Learned estimates of DFT results (not first-principles results)

crystal & symmetry & case & theory & result \\
\hline
(0001)-oriented rhombohedral Ta5As2Se4 surface & R-3m, no. 166 & - & ML-RPBE & adsorption energy of OH by RPBE 1.2 eV \\
(0 0 1)-oriented monoclinic CaIrZn surface & C2/m, no. 12 & - & ML-RPBE & adsorption energy of CO by RPBE -1.8 eV \\
(1 1 1)-oriented η-carbide-type Ti3Cu3O surface & - & - & ML-BEEF-vdW, on RPBE's structures & adsorption energy of N by BEEF-vdW -2.9 eV \\
(1 0 7)-oriented tetragonal LaFe2Si2 surface & I4/mmm, no. 139 & - & an ML model of the study of adsorption in HSE06 (starting from r2SCAN's structures) & adsorption energy of N by HSE06 -0.9 eV \\
(1 1 0)-oriented tetragonal In2GeS surface & I-42d, no. 122 & - & ML-r²SCAN & adsorption energy of CH3 by r2SCAN 0.7 eV \\
(1 1 0)-oriented tetragonal Re3Si surface & P4_2/n, no. 86 & - & an ML model of the study of adsorption in HSE06+D4 (starting from r2SCAN's structures) & adsorption energy of O by HSE06+D4 -0.7 eV \\
Y4GaTe3 & P4122 & (110) surface & ML-BEEF-vdW, on RPBE's structures & adsorption energy of CO by BEEF-vdW -1.2 eV \\
(1 1 0)-oriented cubic Ba2PrSbO6 surface & Fm-3m, no. 225 & - & ML-RPBE & adsorption energy of H by RPBE -0.6 eV \\
(0 1 0)-oriented orthorhombic Mg5Sc10Ga9Ir6 surface & Fmmm, no. 69 & - & ML-BEEF-vdW, on RPBE's structures & adsorption energy of CO by BEEF-vdW -1.5 eV \\
Sr3Ga4Ge2 & C2/m & (010) surface & ML-RPBE & adsorption energy of OH by RPBE -1.5 eV \\
(0 0 1)-oriented monoclinic RhPtSi2 surface & P2_1/m, no. 11 & - & ML-r²SCAN & adsorption energy of CO by r2SCAN -1.0 eV \\
CaAsS & P213 & (210) surface & ML-RPBE & adsorption energy of OH by RPBE -0.5 eV \\
(1 0 1)-oriented tetragonal Zr2VPtN surface & P4/mmm, no. 123 & - & ML-r²SCAN & adsorption energy of S by r2SCAN -3.5 eV \\
(0 4 1)-oriented orthorhombic CaLaAgTe2Se surface & Cmcm, no. 63 & - & ML-RPBE & adsorption energy of HCOO by RPBE -1.0 eV \\
(0 0 1)-oriented orthorhombic MgHo2O4 surface & Pnma, no. 62 & - & ML-r²SCAN & adsorption energy of O by r2SCAN 1.8 eV \\
(0 1 1)-oriented orthorhombic Pd3Pt2Zn3 surface & Immm, no. 71 & - & ML-r²SCAN & adsorption energy of F by r2SCAN -0.3 eV \\
(1 0 1)-oriented monoclinic Ta2NbV surface & C2, no. 5 & - & ML-RPBE & adsorption energy of O by RPBE -2.5 eV \\
(0 0 1)-oriented monoclinic BiTiSe2 surface & P2_1/m, no. 11 & - & ML-RPBE & adsorption energy of OOH by RPBE 3.7 eV \\
(0 1 0)-oriented monoclinic Cd15CoTe15 surface & Pc, no. 7 & - & an ML model of the study of adsorption in HSE06 (starting from r2SCAN's structures) & adsorption energy of S by HSE06 0.6 eV \\
(2 1 1)-oriented tetragonal Mn2B surface & I4/mcm, no. 140 & - & ML-r²SCAN & adsorption energy of H2O by r2SCAN -0.8 eV \\
(1 1 0)-oriented tetragonal Ba4As2Te surface & I-42d, no. 122 & - & an ML model of the study of adsorption in HSE06 (starting from r2SCAN's structures) & adsorption energy of H2O by HSE06 -0.7 eV \\
(1 1 0)-oriented tetragonal Al2SiSe surface & I-42d, no. 122 & - & ML-RPBE & adsorption energy of H by RPBE 0.0 eV \\
Sc3GaO4 & R-3 & (21-34) surface & ML-r²SCAN & adsorption energy of H by r2SCAN -0.5 eV \\
(1 1 1)-oriented cubic ZrTaTi4 surface & F-43m, no. 216 & - & ML-r²SCAN & adsorption energy of H by r2SCAN -1.3 eV \\
(1 1 0)-oriented orthorhombic Mg2CdTeS2 surface & Cmc2_1, no. 36 & - & an ML model of the study of adsorption in HSE06 (starting from r2SCAN+rVV10's structures) & adsorption energy of CO by HSE06 -0.4 eV \\
(1 0 2)-oriented monoclinic ScIrO4 surface & P2_1/c, no. 14 & - & ML-r²SCAN & adsorption energy of H2O by r2SCAN -1.5 eV \\
Ag2HgSiS4 & I-42m & (001) surface & an ML model of the study of adsorption in HSE06 (starting from r2SCAN+rVV10's structures) & adsorption energy of S by HSE06 1.2 eV \\
(1 1 0)-oriented cubic In32GeGa30Te surface & P-43m, no. 215 & - & ML-r²SCAN & adsorption energy of OOH by r2SCAN 3.2 eV \\
Y4Pt3Si & Pmm2 & (021) surface & ML-RPBE & adsorption energy of H by RPBE -0.6 eV \\
(0 0 1)-oriented orthorhombic Cr2FeN surface & Cmcm, no. 63 & - & an ML model of the study of adsorption in HSE06+D4 (starting from r2SCAN's structures) & adsorption energy of O by HSE06+D4 -1.3 eV \\
(1 5 0)-oriented orthorhombic YPtCu surface & Cmcm, no. 63 & - & ML-BEEF-vdW, on RPBE's structures & adsorption energy of N by BEEF-vdW -0.1 eV \\
Ti2RhPt5 & Pbam & (011) surface & an ML model of the study of adsorption in HSE06 (starting from r2SCAN's structures) & adsorption energy of H by HSE06 -0.8 eV \\